Machine-learning estimates, not calculations

- MoS2 (P63/mmc), Ta migration by the interstitial mechanism, bulk 2H, charge +1: estimated r2SCAN migration energy 1.45 eV
- germanium, substitutional Si on the Ge sublattice next to a Te_Ge substitution: ML-HSE06 neutral binding energy -0.08 eV
- α-Al2O3 (R-3c), interstitial Cu next to interstitial Cu: surrogate HSE06 binding energy when E_F lies at the conduction band's bottom 0.74 eV
- bixbyite In2O3, O in place of one In atom next to interstitial Cl: ML-HSE06 binding energy of the pair in charge state +2 0.8 eV
- ZrO2 (P42/nmc), migration of interstitial tungsten, tetragonal, charge +6: ML-estimated HSE06 migration enthalpy 2.92 eV
- rutile GeO2, one Ca atom in place of a host Ge atom adjacent to Sb substituting for Ge: surrogate HSE06 pair binding energy for a Fermi level at mid-gap 0.85 eV
- monoclinic HfO2, As_Hf-Sc_Hf pair: surrogate HSE06 (remark: shallow levels aren't counted) +1/0 ionization level above the VBM 0.5 eV
- bixbyite Y2O3, As substituting O and migrating via a O vacancy, q = +1: estimated r2SCAN migration enthalpy 2.26 eV